Task: estimate the ML-r2SCAN result for Cu5Si4Pd6Au4 (Pmmm, no. 47).
Answer: ⟨ε_2^inter⟩ (800–2500 nm) 40.6

Task: estimate the ML-r2SCAN result for FeGe6Ir (I4/mmm).
Answer: ⟨ε_2^inter⟩ (800–2500 nm) 39.2